Surrogate-model predictions

| crystal | theory | remark | interfacial work of separation [J m-2] |
|---|---|---|---|
| cubic NbC (100) with an orthorhombic Nb₂B₃ (010) overlayer | ML-estimated r²SCAN+rVV10 | - | 5.2 |
| orthorhombic Mo₂C (101) with a cubic ThN (111) overlayer | ML-estimated r²SCAN+rVV10 | - | 3.8 |
| P63/mmc Tb(0001) on P6/mmm LaCu2(0001) | ML-estimated r²SCAN+rVV10 | - | 2.9 |
| hexagonal CdSe (10-10) with a rhombohedral RbHoSe₂ (11-20) overlayer | ML-estimated r²SCAN+rVV10 | - | 0.6 |
| hcp Lu (10-10) with a tetragonal NbP (101) overlayer | ML-estimated r²SCAN+rVV10 | - | 4 |
| hexagonal GaN (11-20) with a hexagonal InN (10-10) overlayer | ML-estimated r²SCAN+rVV10 | - | 2 |
| hexagonal MnTe (10-12) with a cubic LaZn (110) overlayer | ML-estimated r²SCAN+rVV10 | this method failed a lab check: work of separation | 1.4 |
| Na (110)/O-terminated PtCoO₂ (0001) interface | ML-estimated r²SCAN+rVV10 | this method has passed no lab check, and failed one on pairs that react | 3.4 |
| tetragonal YSi₂ (001) with a rutile IrO₂ (110) overlayer | ML-estimated r²SCAN+rVV10 | - | 3.4 |
| antiperovskite Ti₃InN (100) with a fcc Au (110) overlayer | ML-estimated r²SCAN+rVV10 | - | 3.1 |
| antiperovskite Na₃OCl (100) with a cubic CoSi₂ (111) overlayer | ML-estimated r²SCAN+rVV10 | this method failed a lab check: work of separation | 1.6 |
| tetragonal SnO₂ (100) with an orthorhombic BaBr₂ (101) overlayer | ML-estimated r²SCAN+rVV10 | - | 0.6 |
| monoclinic Ga₂O₃ (100) with a tetragonal V₃B₂ (100) overlayer | ML-estimated r²SCAN+rVV10 | this method failed a lab check: work of separation | 2.7 |
| P42/mnm IrO2(110) on F-43m InAs(100) | ML-estimated r²SCAN+rVV10 | this method failed a lab check: work of separation | 2.1 |
| hexagonal ZrNi₃ (0001) with a hexagonal Ta₂GaC (0001) overlayer | ML-estimated r²SCAN+rVV10 | - | 4.9 |
| cubic Li₃Sb (100) with a tetragonal MoSi₂ (101) overlayer | ML-estimated r²SCAN+rVV10 | this method failed a lab check: work of separation | 1.5 |
| cubic BaSe (100) with a hexagonal BaNiO₃ (11-20) overlayer | ML-estimated r²SCAN+rVV10 | - | 0.8 |
| orthorhombic BaPd (010) with a hexagonal Co (10-10) overlayer | ML-estimated r²SCAN+rVV10 | - | 1.7 |
| hexagonal WS₂ (0001) with a cubic V₃Ge (111) overlayer | ML-estimated r²SCAN+rVV10 | this method failed a lab check: work of separation | 1.3 |
| orthorhombic Ba₂PdF₆ (100) with a hexagonal WC (10-10) overlayer | ML-estimated r²SCAN+rVV10 | this method failed a lab check: work of separation | 1 |
| 6H SiC (0001)A with a cubic K₂Pt (111) overlayer | ML-estimated r²SCAN+rVV10 | - | 1.8 |
| Nb (110)/Y₂SiO₅ (001) interface | ML-estimated r²SCAN+rVV10 | this method failed a lab check: a work of adhesion's change between two substrates | 1.4 |
| Ca (111)/ZnAl₂O₄ (001) interface | ML-estimated r²SCAN+rVV10 | this method failed a lab check: a work of adhesion's change between two substrates | 1.6 |
| B₂₇-TiB (001) with a rhombohedral HgIn (10-14) overlayer | ML-estimated r²SCAN+rVV10 | - | 2.4 |